Output of a DFT surrogate for real and hypothetical materials

Compound & Space group & Method & Incompressibility [GPa] \\
\hline
ThCa2Au2 & P4/nmm & ML-r2SCAN meta-GGA & 54 \\
Mn2FeAu & P4/mmm & ML-r2SCAN meta-GGA & 124 \\
U2V2C3 & C2/m & ML-r2SCAN meta-GGA & 173 \\
Hf2Te2AsS2 & P-3m1 & ML-r2SCAN meta-GGA & 25.1 \\